Compound, Method, Remark, Result
4H-SiC(000-1)/molybdenum monoboride interface, ML-r²SCAN, -, interface energy 2.4 J/m²
VSi2 on ZnO(0001), ML-r2SCAN with HSE06 band edges, this method failed a lab check, electron barrier -0.7 eV